Estimates, from a fitted model

Each compound, then its ML-estimated E_g [eV]
CaCuSeF is 2.92
BaLa2MgO5 is 4.97
KCO is 3.94
ClS3 is 2.71
CsLuO2 is 4.64
Zn2HgS5 is 2.23
Li2SnMoO5.9Se0.1 is 2.95
HfFe0.75Co0.25Cl6 is 3.01
Lu0.42Yb0.58AsO4 is 4.18
cubic Rb0.97Cs0.03I [Pm-3m, cubic] is 5.95
CuPb2S4 is 0.64
In0.8Ga0.12As0.2P0.88 is 1.31
Sb2BaS6 is 2.18
CsYSe3O8 is 4.59
Cu3.96Mg0.04Nb2O9 is 2.38
BH2KO3Zn2 is 4.44
SrBr6 is 2.31
Sr2.7Eu0.3Sb2 is 0.97
Sm0.98Eu0.02F3 is 9.15
SnH5CI1.23Br1.77N2 is 1.99
Rb2VCu0.94Tl0.06S4 is 1.78
CsSmCdS3 is 3.11
MnIn4As4Se is 0.81
Cs1.6K0.4Sn3HgSe8 is 1.95